Task: estimate the ML-r²SCAN+U result for rhombohedral MnK2Se6Cl18 (No. 148).
Answer: estimated derivative of the band gap with respect to ln V 0.75 eV

Task: estimate the ML-r²SCAN+rVV10 result for triclinic CdGd2F12 (No. 2).
Answer: estimated derivative of the band gap with respect to ln V 1.17 eV

Task: estimate the ML-r²SCAN+U result for MnSeO4 (Pnma).
Answer: estimated derivative of the band gap with respect to ln V 2.02 eV

Task: estimate the ML-DFT-r2SCAN result for monoclinic Cu5Li8O10 (No. 8).
Answer: estimated derivative of the band gap with respect to ln V 0.22 eV

Task: estimate the ML-DFT-r2SCAN result for rhombohedral TiGaLaSrO6 (No. 146).
Answer: estimated derivative of the band gap with respect to ln V -2.42 eV

Q: What does ML-r²SCAN+rVV10 give for cubic Ga2SnS4 (No. 225)?
A: The estimated derivative of the band gap with respect to ln V is 2.98 eV.

Task: estimate the ML-r²SCAN+rVV10 result for orthorhombic ScSeI (No. 59).
Answer: estimated derivative of the band gap with respect to ln V 1.79 eV

Task: estimate the ML-DFT-r2SCAN result for orthorhombic AlAuO3 (No. 65).
Answer: estimated derivative of the band gap with respect to ln V -1.10 eV

Q: What does ML-r²SCAN+rVV10 give for triclinic ordered Ba2Sr0.5Ca0.5BiP (No. 2)?
A: The estimated derivative of the band gap with respect to ln V is 0.14 eV.

Task: estimate the ML-r²SCAN+rVV10 result for triclinic RhPSe4 (No. 2).
Answer: estimated derivative of the band gap with respect to ln V 2.14 eV

Task: estimate the ML-r²SCAN+U result for tetragonal MnNiMg30O32 (No. 123).
Answer: estimated derivative of the band gap with respect to ln V 0.98 eV

Q: What does ML-r²SCAN+U give for MnTaVO6 (P-31c)?
A: The estimated derivative of the band gap with respect to ln V is 5.59 eV.

Q: What does ML-r²SCAN+rVV10 give for triclinic SbAsS (No. 1)?
A: The estimated derivative of the band gap with respect to ln V is 3.74 eV.

Task: estimate the ML-r²SCAN+rVV10 result for tetragonal WOF4 (No. 79).
Answer: estimated derivative of the band gap with respect to ln V 0.89 eV

Q: What does ML-DFT-r2SCAN give for rhombohedral ZrMg6Te8 (No. 146)?
A: The estimated derivative of the band gap with respect to ln V is 0.99 eV.

Q: What does ML-r²SCAN+U give for monoclinic V2FeRb3O8 (No. 15)?
A: The estimated derivative of the band gap with respect to ln V is -0.17 eV.

Q: What does ML-DFT-r2SCAN give for rhombohedral Zr7Cd2O16 (No. 148)?
A: The estimated derivative of the band gap with respect to ln V is -3.62 eV.

Task: estimate the ML-DFT-r2SCAN result for orthorhombic Mn3Sr2O3Se2 (No. 55).
Answer: estimated derivative of the band gap with respect to ln V 1.56 eV

Task: estimate the ML-r²SCAN+U result for rhombohedral SrNiBiP3O12 (No. 146).
Answer: estimated derivative of the band gap with respect to ln V -2.46 eV

Task: estimate the ML-DFT-r2SCAN result for elpasolite InNaCs2F6.
Answer: estimated derivative of the band gap with respect to ln V -4.27 eV

Task: estimate the ML-r²SCAN+U result for triclinic Fe2O3H (No. 1).
Answer: estimated derivative of the band gap with respect to ln V 1.92 eV

Task: estimate the ML-DFT-r2SCAN result for LiNbO3 (Cmcm).
Answer: estimated derivative of the band gap with respect to ln V -1.74 eV

Q: What does ML-DFT-r2SCAN give for Y6CoO12 (R-3)?
A: The estimated derivative of the band gap with respect to ln V is 0.70 eV.

Q: What does ML-DFT-r2SCAN give for orthorhombic RhLaO3 (No. 62)?
A: The estimated derivative of the band gap with respect to ln V is -0.94 eV.

Task: estimate the ML-DFT-r2SCAN result for monoclinic C9H9NO2 (No. 4).
Answer: estimated derivative of the band gap with respect to ln V 1.34 eV

Task: estimate the ML-DFT-r2SCAN result for Zn4Te3S (P-43m).
Answer: estimated derivative of the band gap with respect to ln V -3.11 eV

Q: What does ML-r²SCAN+rVV10 give for Rb2Te2 (P63/mmc)?
A: The estimated derivative of the band gap with respect to ln V is 0.22 eV.

Task: estimate the ML-DFT-r2SCAN result for NaSF5 (Pnma).
Answer: estimated derivative of the band gap with respect to ln V 0.16 eV

Task: estimate the ML-DFT-r2SCAN result for Ca3V4Cd2Pt2O19 (P1).
Answer: estimated derivative of the band gap with respect to ln V -0.73 eV

Q: What does ML-r²SCAN+rVV10 give for triclinic Ge5H6N2O5 (No. 2)?
A: The estimated derivative of the band gap with respect to ln V is 0.93 eV.

Q: What does ML-DFT-r2SCAN give for orthorhombic In4GePd4F20 (No. 26)?
A: The estimated derivative of the band gap with respect to ln V is -0.40 eV.

Task: estimate the ML-DFT-r2SCAN result for orthorhombic TiRb2O3 (No. 64).
Answer: estimated derivative of the band gap with respect to ln V -1.10 eV